Machine-learning estimates, not calculations

{"formula": "I4/mcm Ta5Si3(110) on P-31m CaSb2O6(10-11)", "xc": "ML-estimated r²SCAN+rVV10", "remark": "this method failed a lab check: work of separation", "work of interfacial separation [J m⁻²]": 3.53}
{"formula": "P63/mmc NiAs(10-10) on Cmcm Sr2Ta2O7(010)", "xc": "ML-estimated r²SCAN+rVV10", "remark": "this method failed a lab check: work of separation", "work of interfacial separation [J m⁻²]": 0.34}
{"formula": "P63/mmc Zr(0001)/Pca21 CoAsS(010)", "xc": "ML-estimated r²SCAN+rVV10", "remark": "this method failed a lab check: work of separation", "work of interfacial separation [J m⁻²]": 3.46}
{"formula": "Pnnm PtGe2(110)/I4/mmm SnF4(001)", "xc": "ML-estimated r²SCAN+rVV10", "remark": "this method failed a lab check: work of separation", "work of interfacial separation [J m⁻²]": 0.31}
{"formula": "P6/mmm YGa2(10-11) on Pnma Nb2C(100)", "xc": "ML-estimated r²SCAN+rVV10", "work of interfacial separation [J m⁻²]": 2.83}
{"formula": "P6/mmm LaCu2(10-11)/C2/m TaAs2(20-1)", "xc": "ML-estimated r²SCAN+rVV10", "work of interfacial separation [J m⁻²]": 2.47}
{"formula": "I41md NbP(103) on I41/amd WB(001)", "xc": "ML-estimated r²SCAN+rVV10", "work of interfacial separation [J m⁻²]": 2.71}
{"formula": "R3m NiS(11-20)/R-3 ZnTiO3(10-14)", "xc": "ML-estimated r²SCAN+rVV10", "remark": "this method failed a lab check: work of separation", "work of interfacial separation [J m⁻²]": 0.59}
{"formula": "Cmcm Fe3Al2Si4(001)/P4/mmm TiAl(001)", "xc": "ML-estimated r²SCAN+rVV10", "work of interfacial separation [J m⁻²]": 4.4}
{"formula": "Pnma HfSi(210)/Fm-3m BaSe(100)", "xc": "ML-estimated r²SCAN+rVV10", "remark": "this method failed a lab check: work of separation", "work of interfacial separation [J m⁻²]": 0.74}
{"formula": "Pm-3m CuAu3(110) on P4mm PbTiO3(100)", "xc": "ML-estimated r²SCAN+rVV10", "remark": "this method failed a lab check: work of separation", "work of interfacial separation [J m⁻²]": 1.11}
{"formula": "Pm-3m HoRh(111)/Pm-3m Ti3InN(100)", "xc": "ML-estimated r²SCAN+rVV10", "work of interfacial separation [J m⁻²]": 3.56}
{"formula": "P63/mmc Os(10-10)/Immm Nb3B4(001)", "xc": "ML-estimated r²SCAN+rVV10", "work of interfacial separation [J m⁻²]": 5.41}
{"formula": "Pm-3m Fe4N(110)/P-4m2 HgCdTe2(112) [zincblende (110)]", "xc": "ML-estimated r²SCAN+rVV10", "remark": "this method failed a lab check: work of separation", "work of interfacial separation [J m⁻²]": 1.72}
{"formula": "Fd-3m HfW2(100) on Pnma Sr2Sn(001)", "xc": "ML-estimated r²SCAN+rVV10", "remark": "this method failed a lab check: work of separation", "work of interfacial separation [J m⁻²]": 2.12}
{"formula": "Cmc21 WP2(021)/I4/mcm TiSb2(101)", "xc": "ML-estimated r²SCAN+rVV10", "work of interfacial separation [J m⁻²]": 1.52}
{"formula": "C2/m NbAs2(20-1) on Im-3m V(100)", "xc": "ML-estimated r²SCAN+rVV10", "work of interfacial separation [J m⁻²]": 3.81}
{"formula": "Pm-3m ScPt3(110)/F-43m AlAs(100)", "xc": "ML-estimated r²SCAN+rVV10", "remark": "this method failed a lab check: work of separation", "work of interfacial separation [J m⁻²]": 3.23}
{"formula": "Cmcm BaZnOS(011) on Pnma BaSi2O5(100)", "xc": "ML-estimated r²SCAN+rVV10", "work of interfacial separation [J m⁻²]": 0.71}
{"formula": "Immm Li2PdO2(001)/Fm-3m MgO(100)", "xc": "ML-estimated r²SCAN+rVV10", "work of interfacial separation [J m⁻²]": 1.07}
{"formula": "C2/m ZnV2O6(001)/I41/amd HfSiO4(110)", "xc": "ML-estimated r²SCAN+rVV10", "work of interfacial separation [J m⁻²]": 1.67}
{"formula": "Pm-3m TmIn3(111)/P21/c As2S3(010)", "xc": "ML-estimated r²SCAN+rVV10", "remark": "this method failed a lab check: work of separation", "work of interfacial separation [J m⁻²]": 0.76}
{"formula": "P-31m InSiTe3(0001)/P63/m Ba4Ta2O9(0001)", "xc": "ML-estimated r²SCAN+rVV10", "work of interfacial separation [J m⁻²]": 0.42}
{"formula": "Pm-3m TmIn3(111)/P-6m2 GaSe(0001)", "xc": "ML-estimated r²SCAN+rVV10", "remark": "this method failed a lab check: work of separation", "work of interfacial separation [J m⁻²]": 0.51}
{"formula": "I4/mcm Cr5B3(112)/P4/nmm TaMoN(001)", "xc": "ML-estimated r²SCAN+rVV10", "work of interfacial separation [J m⁻²]": 3.17}
{"formula": "Pmc21 InGaN2(010) [wurtzite (10-10)]/P63mc ZnO(0001)B", "xc": "ML-estimated r²SCAN+rVV10", "work of interfacial separation [J m⁻²]": 2.27}
{"formula": "P42/mnm RuO2(100)/Pnma SrRuO3(100)", "xc": "ML-estimated r²SCAN+rVV10", "work of interfacial separation [J m⁻²]": 2.43}
{"formula": "P63/mmc Tc(10-10)/P63/mmc Ta4AlC3(0001)", "xc": "ML-estimated r²SCAN+rVV10", "work of interfacial separation [J m⁻²]": 5.4}
{"formula": "Cmcm VB(010)/I41/amd LuPO4(110)", "xc": "ML-estimated r²SCAN+rVV10", "remark": "this method failed a lab check: work of separation", "work of interfacial separation [J m⁻²]": 1.41}
{"formula": "I-42d CuInSe2(110)/Pm-3m RbAu(110)", "xc": "ML-estimated r²SCAN+rVV10", "work of interfacial separation [J m⁻²]": 0.7}
{"formula": "I-4 ZnAl2Te4(100)/Ima2 Ba2In2O5(100)", "xc": "ML-estimated r²SCAN+rVV10", "work of interfacial separation [J m⁻²]": 1.54}
{"formula": "interface between Y(0001) and KBr(110)", "xc": "ML-estimated r²SCAN+rVV10", "remark": "this method failed a lab check: a work of adhesion's change between two substrates", "work of separation (WoS) [J m⁻²]": 0.59}